ML estimates (not first-principles results)

## Be3HgO4 in Cmmm, F_{O}
ML-r²SCAN with HSE06 band edges results
remark: further charges may be stable
(+/0) thermodynamic transition level above the valence band edge: 2.43 eV

## MnFeF6 in P-3
ML-r²SCAN+U results
remark: without LO-TO splitting
highest phonon wavenumber at q = 0 (without LO–TO splitting): 608 1/cm

## LiIr3Ni4O12 in Im-3
ML-r²SCAN+U results
enthalpy of formation: -1.08 eV/atom

## amorphous Ge–Si–Te–S (42 at.% Ge, 12 at.% Si, 39 at.% Te and 7 at.% S)
ML-r²SCAN+D3 results
remark: a learned potential made the glass
ΔE_form: 0.04 eV/atom

## BiRh3O6 in P2/m
ML-DFT-r2SCAN results
shear modulus: 74 GPa

## Na6CuIn7Se14 in R3
ML-DFT-r2SCAN results
electronic dielectric permittivity εel (r2SCAN meta-GGA): 6.21

## (111) Sc2RuAu surface in Fm-3m
ML-r²SCAN+rVV10 results
specific surface energy: 1.82 J/m2

## (100) Be2PN3 surface in Cmc2_1
ML-DFT-r2SCAN results
ionization energy: 6.66 eV